Surrogate-model predictions

Q: What does ML-r2SCAN+rVV10 give for the TiN(001)/RuB$_2$(110) interface (remark: this method has passed no lab check, and failed one on pairs that react)?
A: The work of interfacial separation per unit area is 2.04 J/m2.

Q: What does ML-r2SCAN+rVV10 give for AuBr(001) (P4$_2$/ncm) deposited on GaSb(100) (F$\bar{4}$3m)?
A: The interface separation energy is 0.37 J/m2.

Task: estimate the ML-r2SCAN+rVV10 result for MoP(0001) (P$\bar{6}$m2) deposited on Pd$_3$S(001) (Cmcm).
Answer: interface separation energy 3.71 J/m2

Task: estimate the ML-r2SCAN+rVV10 result for the Sr(111)/YSi(111) interface (remark: this method has passed no lab check, and failed one on pairs that react).
Answer: work of interfacial separation per unit area 1.16 J/m2

Q: What does ML-r2SCAN+rVV10 give for P63/mmc CuAlO2(10-10) on Fm-3m RbF(100)?
A: The interface separation energy is 0.28 J/m2.

Q: What does ML-r2SCAN+rVV10 give for Nb$_3$Sn(110) (Pm$\bar{3}$n) deposited on ZrSiSe(001) (P4/nmm)?
A: The interface separation energy is 1.89 J/m2.

Q: What does ML-r2SCAN+rVV10 give for YGe$_3$(001) (Cmcm) deposited on CoAl(111) (Pm$\bar{3}$m)?
A: The interface separation energy is 3.95 J/m2.

Task: estimate the ML-r2SCAN+rVV10 result for V$_3$Sb(100) (Pm$\bar{3}$n) deposited on CdZnTe$_2$(100) (P$\bar{4}$m2) [zincblende (110)] (remark: this method failed a lab check: work of separation).
Answer: interface separation energy 1.66 J/m2